Approximate values from a learned model for materials that may not exist:

ScMg4In5 (P4/mmm, tetragonal)
functional: ML-HSE06
predicted band gap: 0.00 eV

SrGa2O3S (Imm2, orthorhombic)
functional: ML-HSE06
predicted band gap: 4.30 eV

Sr3Tm6UCu3O18 (Pnma, orthorhombic)
functional: ML-HSE06
remark: 4f levels left out
predicted band gap: 3.29 eV

CuMg2InS4 (Pmn21, orthorhombic)
functional: ML-GW (G0W0@HSE06)
predicted band gap: 2.69 eV

AgZn2InS4 (P21/m, monoclinic)
functional: ML-HSE06
predicted band gap: 1.84 eV

Ba3Mg2Ag2As4 (P-3m1)
functional: ML-HSE06
predicted band gap: 0.85 eV

Ra2Sr3Zr4Ti6Cd10O35 (C2/c, monoclinic)
functional: ML-HSE06
predicted band gap: 3.92 eV

Zn2P2O7 (dizinc pyrophosphate) (Fd-3m, cubic)
functional: ML-GW (G0W0@r2SCAN)
predicted band gap: 6.22 eV

Sr3InGa2O8 (C2/m)
functional: ML-HSE06
predicted band gap: 2.31 eV

Cs4InSbBr12 (P4/mmm)
functional: ML-HSE06
predicted band gap: 0.95 eV

defect stannite zinc gallium sulfide
functional: ML-DD-RSH-CAM with spin-orbit coupling
predicted band gap: 3.83 eV

ordered AgGa0.5Al0.5Te2 (I-4, tetragonal)
functional: ML-GW (G0W0@r2SCAN)
predicted band gap: 1.72 eV

Ca8Hf3Sb4O24 (Cmmm)
functional: ML-HSE06
predicted band gap: 4.89 eV

In6IBr5 (C2/m, monoclinic)
functional: ML-HSE06
predicted band gap: 1.42 eV

Ni2AsSe2 (P63/mmc, hexagonal)
functional: ML-HSE06
predicted band gap: 0.00 eV

Tl2Y3HS6 (C2/c)
functional: ML-HSE06
predicted band gap: 2.62 eV

Mn2Cu2Si7NiW8 (I4/mcm, tetragonal)
functional: ML-HSE06
predicted band gap: 0.00 eV

SrLaTa2O3N3 (Pc, monoclinic)
functional: ML-HSE06
predicted band gap: 2.34 eV

Cr2SeSO5 (P1, triclinic)
functional: ML-HSE06
predicted band gap: 2.58 eV

Na2LiAsS4 (Fddd, orthorhombic)
functional: ML-HSE06
predicted band gap: 2.88 eV

Ba5(YO3)3Br (C2221)
functional: ML-HSE06
predicted band gap: 4.57 eV

Hf2Pd2ZnBi (I-42d)
functional: ML-HSE06
predicted band gap: 0.00 eV

K3Cr11S18 (C2/m, monoclinic)
functional: ML-HSE06
predicted band gap: 1.97 eV

Sb2MoC4 (R-3, rhombohedral)
functional: ML-HSE06
predicted band gap: 0.09 eV

Sr2SeBrCl (C2/m, monoclinic)
functional: ML-HSE06
predicted band gap: 4.12 eV

Ge3Li11N6Se3PS2 (P-1, triclinic)
functional: ML-HSE06
predicted band gap: 3.52 eV

In5CuSi6Se15S7 (P42/nnm, tetragonal)
functional: ML-HSE06
predicted band gap: 1.92 eV

RbMnPuS3 (I4/m)
functional: ML-HSE06
predicted band gap: 2.08 eV

Ba4MgCu2P2O12 (P21/c, monoclinic)
functional: ML-HSE06
predicted band gap: 3.77 eV

Cu2RhIrSb2 (Pm, monoclinic)
functional: ML-HSE06
predicted band gap: 0.00 eV

Mo3TiSn4O12 (R3m, rhombohedral)
functional: ML-HSE06
predicted band gap: 2.09 eV

Ca3SeS2 (Immm)
functional: ML-DD-r2SCANH with spin-orbit coupling
predicted band gap: 3.90 eV